Neural-network predictions for real and hypothetical materials (not calculations):

crystal	symmetry	functional	predicted band gap Eg [eV]
Y5Zr4N8F2	R-3m	ML-r²SCAN+rVV10	0.00
AuAgScBaSe4	R-3m, No. 166	ML-r²SCAN+rVV10	0.00
Fe2O2(PO4)(P2O7)	P-1	ML-r²SCAN+U	0.74
CeCaK2Se2S2	P2/m, No. 10	ML-r²SCAN	1.03
YNaKTe	Pmmn, No. 59	ML-r²SCAN	0.00
In5Sr5Si	P-6m2, No. 187	ML-r²SCAN	0.00
Sn3CuSr2	P6mm, No. 183	ML-r²SCAN	0.00
Ge2ZnSi2F2	P-4m2	ML-r²SCAN+rVV10	0.32